Output of a DFT surrogate for known or invented materials (not simulated directly)

We ran ML-r2SCAN meta-GGA on a (001) slab of scandium aluminum germanide ScAl2Ge in I4/mmm and found that its work function φ is 4.17 eV.